# ML estimates for real and hypothetical materials (not calculations)

ML-r2SCAN+U run on CrLaTeO6 (P-31c), Vac_Cr^× center, Cr-rich conditions finished: defect formation enthalpy ΔHf = 8.73 eV
ML-r²SCAN run on CuCo2Y2 (Immm), Vac_Y^× center, Y-rich conditions finished: defect formation enthalpy ΔHf = 2.45 eV
ML-r²SCAN run on Lu3TbO6 (C2), Vac_Tb^× center, Tb-rich conditions finished: defect formation enthalpy ΔHf = 14.24 eV
ML-r²SCAN run on Ca3Cu4Ga4 (Immm), neutral Ga vacancy, Ga-rich finished: defect formation enthalpy ΔHf = 1.36 eV
ML-r²SCAN run on Rh2AlSc4Ca3 (Fm-3m), Vac_Sc^× center, Sc-rich conditions finished: defect formation enthalpy ΔHf = 1.27 eV
ML-r²SCAN run on Ta4Zn5O12 (C2/m), Vac_O^× center, O-rich conditions finished: defect formation enthalpy ΔHf = 5.05 eV
ML-r2SCAN+U run on Hf2Al6Mg6BaO20 (R-3), Vac_O^× center, O-rich conditions finished: defect formation enthalpy ΔHf = 6.92 eV
ML-r²SCAN run on Pd12NiCuZn4 (P42/mnm), Vac_Pd^× center, Pd-rich conditions finished: defect formation enthalpy ΔHf = 1.02 eV
ML-r²SCAN run on SnGa4In2MgN8 (P-4), Vac_N^× center, N-rich conditions finished: defect formation enthalpy ΔHf = 1.55 eV
ML-r²SCAN run on Al2Ba4Si2O11 (C2), Vac_Al^× center, Al-rich conditions finished: defect formation enthalpy ΔHf = 11.01 eV
ML-r²SCAN run on Sn3AlLa4 (Pmm2), Vac_Sn^× center, Sn-rich conditions finished: defect formation enthalpy ΔHf = 2.50 eV
ML-r²SCAN run on SnGe3O8 (Immm), neutral Sn vacancy, Sn-rich finished: defect formation enthalpy ΔHf = 11.48 eV
ML-r2SCAN+U run on cubic double perovskite ReCrSr2O6, Vac_O^× center, O-rich conditions finished: defect formation enthalpy ΔHf = 5.27 eV
ML-r2SCAN+U run on PtKO3 (Pm-3m), Vac_Pt^× center, Pt-rich conditions finished: defect formation enthalpy ΔHf = 4.15 eV
ML-r²SCAN run on Mg3Ti9O2 (P-3m1), Vac_Mg^× center, Mg-rich conditions finished: defect formation enthalpy ΔHf = 2.10 eV
ML-r²SCAN run on ZrEu2PbO7 (P4122), Vac_O^× center, O-rich conditions finished: defect formation enthalpy ΔHf = 1.72 eV